Approximate values from a learned model for real and hypothetical materials (not calculations).

Formula, Space group, Functional, Onset of direct absorption at 1 per μm [eV]
NiMgFeF6, P42nm, ML-r²SCAN+U shifted to the HSE06 gap, 5.65